Surrogate-model predictions

ML-HSE06 run on HfO2 [P21/c], Cd migration by the interstitial mechanism, monoclinic, charge 0 finished: migration barrier = 2.2 eV
ML-r²SCAN run on MgO (magnesium monoxide), Se(i) migration, q = +2 finished: migration barrier = 1.18 eV
ML-estimated HSE06 run on InP [F-43m], N migration by the interstitial mechanism, zinc-blende, charge -1 finished: migration barrier = 1.67 eV
ML-HSE06 run on Si2N2O [Cmc21], Hf migration by the interstitial mechanism, orthorhombic, charge +4 finished: migration barrier = 1.58 eV
estimated HSE06 run on ZnSe [F-43m], Be migration by the vacancy mechanism, zinc-blende, on Zn's site, paired with a vacancy of Zn, charge -2 finished: migration barrier = 1.51 eV
surrogate r²SCAN run on ZnTe (zinc telluride), W(i) migration, q = +1 finished: migration barrier = 1.12 eV
ML-r²SCAN run on ordered zincblende In0.5Ga0.5As [No. 115], Cr(i) migration, q = +3 finished: migration barrier = 0.99 eV
ML-predicted HSE06 run on WS2 [P63/mmc], Si migration by the interstitial mechanism, bulk 2H, charge 0 finished: migration barrier = 0.78 eV
ML-estimated r²SCAN run on tetragonal zirconium(IV) oxide [No. 137], Mn(i) migration, q = 0 finished: migration barrier = 1.74 eV
ML-estimated HSE06 run on GaP (gallium monophosphide), Ge(i) migration, q = 0 finished: migration barrier = 0.82 eV
ML-estimated r²SCAN run on tetragonal strontium titanium trioxide [No. 140], Te(i) migration, q = -2 finished: migration barrier = 1.47 eV
ML-r²SCAN run on GaN [P63mc], Zr migration by the vacancy mechanism, wurtzite, on Ga's site, paired with a vacancy of Ga, charge -2 finished: migration barrier = 2.39 eV